Machine-learning estimates, not calculations

{"compound": "4H-silicon carbide", "system": "phosphorus–antimony defect pair (P_{Si}–Sb_{C})", "method": "ML-predicted DFT-HSE06", "complex binding energy (positive if bound) for (P_{Si}–Sb_{C})^0 from P_{Si}^1+ + Sb_{C}^1+ + 2 e⁻ [eV]": 0.73}
{"compound": "w-aluminum nitride", "system": "calcium–scandium defect pair (Ca_{Al}–Sc_{Al})", "method": "ML-predicted DFT-HSE06", "complex binding energy (positive if bound) for (Ca_{Al}–Sc_{Al})^1+ from Ca_{Al}^1+ + Sc_{Al}^0 [eV]": 0.06}
{"compound": "alpha-quartz SiO2", "space_group": "P3221", "system": "Re on Si's site next to interstitial Cr", "method": "ML-predicted DFT-HSE06", "complex binding energy (positive if bound) for (Re_{Si}–Cr_{i})^3+ from Re_{Si}^1+ + Cr_{i}^2+ [eV]": -1.44}
{"compound": "monoclinic zirconium dioxide", "space_group": "P21/c, #14", "system": "defect pair of a substitutional titanium impurity at the zirconium site and the vanadium interstitial", "method": "estimated DFT-HSE06", "complex binding energy (positive if bound) for (Ti_{Zr}–vanadium_{i})^0 from Ti_{Zr}^1- + vanadium_{i}^1+ [eV]": 0.84}
{"compound": "zinc-blende ZnSe", "space_group": "F-43m, #216", "system": "chlorine–magnesium defect pair (Cl_{Se}–Mg_{Zn})", "method": "estimated DFT-HSE06", "complex binding energy (positive if bound) for EF at the VBM [eV]": 0.25}
{"compound": "HZO", "space_group": "Pc, #7", "system": "phosphorus–strontium defect pair (P_{Zr}–Sr_{Hf}), an ordered alloy", "method": "ML-predicted DFT-HSE06", "complex binding energy (positive if bound) for neutral pair from neutral constituents [eV]": 4.38}
{"compound": "θ-aluminum oxide", "space_group": "C2/m, #12", "system": "tungsten–carbon defect pair (W_{Al}–C_{i})", "method": "surrogate DFT-HSE06", "complex binding energy (positive if bound) for (W_{Al}–C_{i})^5+ from W_{Al}^3+ + C_{i}^2+ [eV]": -2.89}
{"compound": "wurtzite GaN", "space_group": "P63mc", "system": "F on N's site next to Y on Ga's site", "method": "ML-DFT-HSE06", "complex binding energy (positive if bound) for EF at the VBM [eV]": 0.51}
{"compound": "β-gallium(III) oxide", "space_group": "C2/m, #12", "system": "gallium–sodium defect pair (Ga_{i}–Na_{i})", "method": "surrogate DFT-HSE06", "complex binding energy (positive if bound) for (Ga_{i}–Na_{i})^2+ from Ga_{i}^1+ + Na_{i}^1+ [eV]": -0.18}
{"compound": "monoclinic hafnia", "system": "lutetium–manganese defect pair (Lu_{Hf}–Mn_{i})", "method": "surrogate DFT-HSE06", "complex binding energy (positive if bound) for (Lu_{Hf}–Mn_{i})^0 from Lu_{Hf}^1- + Mn_{i}^1+ [eV]": 0.44}
{"compound": "disilicon dinitride oxide", "space_group": "Cmc21, #36", "system": "gallium–scandium defect pair (Ga_{Si}–Sc_{Si})", "method": "ML-estimated DFT-HSE06", "complex binding energy (positive if bound) for EF at midgap [eV]": -0.82}
{"compound": "rutile GeO2", "space_group": "P42/mnm", "system": "N on O's site next to interstitial Na", "method": "estimated DFT-HSE06", "complex binding energy (positive if bound) for neutral pair from neutral constituents [eV]": 2.15}